{"compound": "Ba2Ca6Mg", "space_group": "C2/m", "method": "ML-DFT-r2SCAN", "lightness (L*)": 84.5}
{"compound": "Zr4NbHg7", "space_group": "I-4m2", "method": "ML-DFT-r2SCAN", "lightness (L*)": 77.1}